Approximate values from a learned model (not first-principles results):

Fm-3m LaSb(100) on Fm-3m NaI(100) by ML-r²SCAN+rVV10 (remark: this method failed a lab check) -> interface separation energy 0.44 J m⁻²
orthorhombic Zn2SnO4(001) [spinel (100)] deposited on tetragonal Mo5Si3(101) by ML-r²SCAN+rVV10 (remark: this method failed a lab check) -> interface separation energy 2.67 J m⁻²